Estimates for ideal, clean interfaces

ML-estimated r²SCAN+rVV10 run on P-3m1 Ag2F(10-10) on C2/m Ni3Sn4(001) finished: ideal work of separation = 1.7 J/m2